Fe (110)/BaWO4 (101) (scheelite type) stack by ML-r2SCAN+rVV10 with HSE06 band edges => barrier height Φ_Bn 1.8 eV
V (110)/C (110) (diamond structure) stack by ML-r2SCAN+rVV10 with HSE06 band edges => barrier height Φ_Bn 4.0 eV
Zn (0001)/In2O3 (11−20) (corundum structure) stack by ML-r2SCAN+rVV10 with HSE06 band edges => barrier height Φ_Bn -0.6 eV
TiN(001) on ZrO2(101) (tetragonal zirconia structure) by ML-r2SCAN+rVV10 with HSE06 band edges => barrier height Φ_Bn 1.1 eV
Sc (0001)/Sr-terminated SrSnO3 (010) (orthorhombic perovskite type) stack by ML-r2SCAN+rVV10 with HSE06 band edges => barrier height Φ_Bn -0.2 eV
Mo (110)/SiC (110) (zinc blende structure) stack by ML-r2SCAN+rVV10 with HSE06 band edges => barrier height Φ_Bn 0.5 eV
CuPd (110)/MgSiN2 (100) (β-NaFeO2 type) stack by ML-r2SCAN+rVV10 with HSE06 band edges => barrier height Φ_Bn 3.5 eV
Ba (110)/Y2SiO5 (001) (X2 oxyorthosilicate type) stack by ML-r2SCAN+rVV10 with HSE06 band edges => barrier height Φ_Bn 1.7 eV